Surrogate-model predictions

crystal  theory  remark  work of separation [J/m²]
P-3m1 PdTe2(0001) on P63/mcm Ta5N6(0001)  estimated r²SCAN+rVV10  -  2.1
cubic CsCl(110) on a perovskite KMgH3(100) substrate  estimated r²SCAN+rVV10  -  0.24
hexagonal Zn(0001) on an orthorhombic Ag2SeO4(001) substrate  estimated r²SCAN+rVV10  this method failed a lab check: work of separation  0.91
R-3 Mo3Te4(10-11) on I222 Ag2BaSnS4(001)  estimated r²SCAN+rVV10  this method failed a lab check: work of separation  0.61
Sb(0001) on Mo-ended MoB2(0001) (rhombohedral MoB2 structure)  estimated r²SCAN+rVV10  this method has passed no lab check, and failed one on pairs that react  2.03
Pm-3m TmMg(110) on I-42d CaGeN2(110)  estimated r²SCAN+rVV10  this method failed a lab check: work of separation  2.37
hexagonal NbN(10-12) on a rock-salt TbTe(100) substrate  estimated r²SCAN+rVV10  -  2.46
hexagonal ZnO(0001)A on a trigonal AgScSe2(10-10) substrate  estimated r²SCAN+rVV10  -  1.22
orthorhombic SrSn(111) on an orthorhombic Ru5Si3(110) substrate  estimated r²SCAN+rVV10  -  2.44
tetragonal Ta2B(101) on a cubic LaSb(100) substrate  estimated r²SCAN+rVV10  -  2.19
Al(111) on BN(110) (zinc blende structure)  estimated r²SCAN+rVV10  this method failed its lab check  1.11
bcc Cr(100) on a tetragonal Pt3Ge(211) substrate  estimated r²SCAN+rVV10  -  4.17
bcc K(100) on an orthorhombic YGe3(010) substrate  estimated r²SCAN+rVV10  -  1.34
cubic BaO(100) on a cubic FeS2(100) substrate  estimated r²SCAN+rVV10  -  0.61
Pnma Cr3C2(100) on Pa-3 PtP2(100)  estimated r²SCAN+rVV10  this method failed a lab check: work of separation  3.64
Cmcm Nb2B3(010) on Fm-3m Mg2Ge(110)  estimated r²SCAN+rVV10  this method failed a lab check: work of separation  2.49